README: all listed values are machine-learned estimates of what the stated method would give and should not be cited as calculations or measurements. Some random noise has been added.

System: a film of W(110) on MgO(001) (rock salt structure) with 3.4e14 B atoms per square centimetre at the interface (remark: not checked against measurements); functional: estimated r2SCAN; relaxed work of separation (cost per unit area of detaching the film, with the impurity on the more favourable face): 1.2 J/m².
The short answer is that the estimated r2SCAN work of adhesion (energy per area to part the interface into relaxed surfaces, leaving the impurity where the energy is lower) for the interface between Pd(001) and polar orthorhombic hafnia-type HfO2(210) containing an amount of H equivalent to 1 ML (remark: not checked against measurements) is 0.4 J/m2.
The short answer is that the estimated HSE06 pair binding strength (energy by which the neutral pair lies below its separate neutral constituents) for SiGe (F-43m) with Pt on the Ge sublattice sitting right next to B on the Si sublattice is about -0.14 eV.
We report the estimated r2SCAN relaxed separation energy per unit area for Ce(111) in contact with delafossite-type PtCoO2(11-20) across an interface containing 1.3e15 atoms/cm² of C (remark: not checked against measurements) as 1.66 J/m2.
Within estimated r2SCAN, the segregation energy (minimum dopant energy over interface sites minus its energy within the semiconductor) for the Hf/SiGe(001) heterointerface hosting Bi on the Si sublattice (remark: an idealized interface) comes to about -2.1 eV.
The short answer is that the estimated r2SCAN+rVV10 relaxed work of separation for Cr(110) deposited over an amount of Mn equivalent to 0.56 ML on Sn-ended Zr2SnC(0001) (211 MAX structure) (remark: this method has passed no lab check, and failed one on pairs that react) is 3.2 J/m2.
Here the relaxed work of adhesion for an interface holding O at 0.75 monolayer coverage between Sn(100) and Mo2N(101) (anti-anatase structure) (remark: this method has passed no lab check, and failed one on pairs that react) is given by estimated r2SCAN+rVV10 as about 1.2 J/m2.
The interface segregation energy for a substitutional S atom at the interface between WGe2 (MoSi2 type) and Si(111) (remark: an idealized interface), according to estimated r2SCAN, is -2.6 eV.
The entry for a dopant-vacancy complex of composition C3V in silicon with the H interstitial attached records the estimated HSE06 trapping energy (energy released when the neutral cluster binds one more neutral interstitial) as 3.3 eV.
System: silicon containing a single C interstitial attached to the vacancy-centred Bi2V cluster; functional: estimated HSE06; trap binding energy (last interstitial only, all species neutral, positive if trapped): 3.3 eV.
Estimated HSE06 puts the pair dissociation energy (energy needed to split the neutral pair into isolated neutral defects) for a single H atom replacing O adjacent to the Cl_O substitutional defect in bixbyite In2O3 at 0.9 eV.
